# Approximate values from a learned model for known or invented materials (not first-principles results)

ML-r2SCAN+rVV10 predicts that Fe(110) on Si2N2O(010) (sinoite structure) (remark: this method failed a lab check) has a work of separation W_sep of 2.71 J m-2.

ML-r2SCAN0 predicts that rhombohedral AsO4Zr (R3) (remark: without LO-TO splitting) has a highest phonon wavenumber at q = 0 (without LO–TO splitting) of 952 cm-1.